# Approximate values from a learned model for real and hypothetical materials (not calculations)

Calculations on NaAlOSe (#129) with ML-r²SCAN yield a ν of 0.278.
Calculations on the strontium uranium sulfide Sr₃US₆ (#167) with ML-r²SCAN+rVV10 yield a ν of 0.313.